README: all listed values are machine-learned estimates of what the stated method would give and should not be cited as calculations or measurements. Some random noise has been added.

For C at a site normally held by Si in the interfacial region of Ti₂Pd₃ (relaxed from COD 1522188)/SiGe(110) (remark: an idealized interface), the interface segregation energy (referenced to the dopant inside the semiconductor, negative if the best interface site attracts it) at the surrogate r2SCAN level of theory is -0.43 eV.
For the bulk-to-interface segregation energy of the Ni interstitial at the interface that SiGe(001) forms with a-ScTaO₄ (remark: an idealized interface; a learned potential made the glass), surrogate r2SCAN yields 0.0 eV.
Modelling interstitial Zr placed at the NbIr (relaxed from COD 2310164)-on-silicon(110) interface (remark: an idealized interface) with surrogate r2SCAN, one finds that the interface segregation energy (referenced to the dopant inside the semiconductor, negative if the best interface site attracts it) is about -2.93 eV.
Within the surrogate r2SCAN approximation, the interfacial dopant segregation energy for Sb on a host lattice site at an interface site in the Zr₅Ge₃/germanium(110) stack (remark: an idealized interface) takes the value -1.6 eV.
